These calculated values have been blurred a little, so none is exact

monoclinic HfO2, Lu on Hf's site next to interstitial Cu
functional: approximate HSE06
binding energy at E_F = the host's own trapped hole's level: 0.05 eV

monoclinic ZrO2, La_Zr-Sr_Zr pair
functional: approximate HSE06
remark: the host may rearrange around La_Zr–Sr_Zr(0); the host may rearrange around Sr_Zr(0)
binding energy (positive if they attract) (between neutral defects): 0.06 eV